# Values estimated by a neural network for materials that may not exist (not first-principles results)

| crystal | space group | functional | r2SCAN gap without SOC [eV] |
|---|---|---|---|
| C16H16Hf2O4 | P-1 | ML-DFT-r2SCAN | 3.3 |
| HfPbK2Te4 | P2/m | ML-DFT-r2SCAN | 0.7 |
| BaSiN2 | C2/c | ML-DFT-r2SCAN | 2.9 |
| Zr15WO9N16 | R3 | ML-DFT-r2SCAN | 2.3 |
| LiGa2SbS4 | P2/m | ML-DFT-r2SCAN | 0.5 |
| Si11H9N3O4 | P21/m | ML-DFT-r2SCAN | 2.6 |
| C10Br9NO5As | P-1 | ML-DFT-r2SCAN | 1.6 |
| La2WO7 | P4mm | ML-DFT-r2SCAN | 2.2 |
| SnLuSbO6 | P-31c | ML-DFT-r2SCAN | 3.6 |
| ZrHSeBr | R3m | ML-DFT-r2SCAN | 2.1 |
| Cu6Zn4K2O11 | Cc | ML-DFT-r2SCAN | 0.8 |
| UY6S12 | R3m | ML-DFT-r2SCAN | 0.9 |